Estimates, from a fitted model

Table. ML-estimated bandgap [eV].
CuIn0.9Al0.1Se2 is 1.11
K2Sr0.8Ba0.2Ta2O7 is 3.79
Na0.79K0.21Ag2PS4 is 2.89
Lu0.52Yb0.48VO4 is 3.64
RuSb2S is 0.43
Mg0.8Zn0.2TeO4 is 3.69
Ge2OS is 1.86
Ag2PdSe2 is 0.38